Surrogate-model predictions

## α-quartz SiO2 (space group P3221), Na on Si's site next to interstitial F
ML-estimated HSE06 results
remark: shallow levels aren't counted
(1+/2+) thermodynamic transition level above the valence band edge: 0.47 eV